Wherever a method is named below, the value is a machine-learned estimate of what it would give, not a calculation or measurement. Some random noise has been added.

According to ML-estimated HSE06, the neutral-pair binding energy for bulk 2H-WS2 in which the S vacancy has captured a single Ti interstitial equals 2.05 eV.
For Bi on the O sublattice and the C interstitial in adjacent positions in the wurtzite BeO lattice, we find the ML-estimated HSE06 binding energy (energy released when two neutral defects form a neutral pair) to be 1.72 eV.
As for an extra O atom between lattice sites at the interface that Ge(111) forms with ZrSi2 (remark: an idealized interface), the segregation energy (final minus initial energy as the dopant leaves the semiconductor interior for the best interface site) with ML-estimated r2SCAN comes out at -1.9 eV.
For C substituting for Zn with Nb on the Zn sublattice as its nearest neighbour in ZnSe (F-43m), ML-estimated HSE06 gives the pair binding energy (energy of the isolated neutral defects minus that of the neutral pair) as 1.5 eV.
Question: For Cu(001) on V2C(111) (ζ-Fe2N structure) with B at a dose of 6.7e14 cm^-2 where the two meet (remark: not checked against measurements), what is the work of adhesion (energy per area to part the interface into relaxed surfaces, leaving the impurity where the energy is lower) in ML-estimated r2SCAN? Answer: about 3.0 J/m².
According to ML-estimated r2SCAN, the relaxed film-substrate work of separation for the Au(111)/fluorite-type SrF2(111) junction incorporating Cl at a dose of 2.0e14 cm^-2 (remark: not checked against measurements) equals about 0.03 J/m2.
ML-estimated r2SCAN predicts the relaxed separation work for Al(111) on B-ended aluminium diboride-type AlB2(0001) with 10.7 atoms of H per square nanometre where the two meet (remark: not checked against measurements) to be 0.67 J/m2.
For substitutional Cu on the Mo site and a vacancy on the S sublattice in adjacent positions in the MoS2 (P63/mmc) lattice, the binding energy (separated minus paired, all defects neutral) expected from ML-estimated HSE06 is about 2.05 eV.
Within ML-estimated HSE06, the association energy (energy released on pairing, with all species neutral) for Bi on the O sublattice in the first coordination shell of In occupying one La site in hexagonal La2O3 comes to 1.6 eV.
For P on the Si sublattice at the junction of Ca (fcc) and Si(110) (remark: an idealized interface), the interfacial dopant segregation energy expected from ML-estimated r2SCAN is -1.68 eV.
If ML-estimated r2SCAN is used for a single B interstitial at the interface of Si(110) with an overlayer of CaSi (CrB type) (remark: an idealized interface), the resulting dopant segregation energy (best interface site relative to the semiconductor interior, negative if the interface is preferred) is -1.1 eV.
